## Sr0.6Hf0.4O1.4 in contact with silicon
ML-r2SCAN with hybrid band edges results
remark: a learned potential made the glass; this method failed a lab check
CBM of the insulator relative to the semiconductor: 1.35 eV

## trigonal Cu1 Ga1 In1 O4 [P-3, #147], neutral oxygen vacancy defect (Vac_{O}), O-rich
ML-r2SCAN+U results
defect formation enthalpy ΔHf: 3.46 eV

## hexagonal Ca1 Cu3 [P63/mmc, #194]
ML-r²SCAN results
modulus of elasticity in shear: 27.4 GPa

## Pt5Ga3 in contact with silicon(100), with segregated Sn
ML-r²SCAN results
specific interface energy γi: -0.02 J/m^2

## niobium nitride in contact with gallium arsenide (100)
ML-r2SCAN with HSE06 band edges results
remark: this method failed a lab check
n-type Schottky barrier height: 0.79 eV

## hexagonal Al5 Ba5 Ge1 [P-6m2, #187]
ML-r²SCAN results
plasma frequency: 2.09 eV

## amorphous Te-In-Se-Sb (27 at.% In, 27 at.% Se and 8 at.% Sb, balance Te)
ML-r2SCAN+rVV10 results
remark: a learned potential made the glass
Young's modulus E: 25.3 GPa

## amorphous Ge-Se-Si-S (33 at.% Se, 13 at.% Si and 13 at.% S, balance Ge)
ML-HSE results
remark: a learned potential made the glass
predicted band gap excluding tail states: 1.87 eV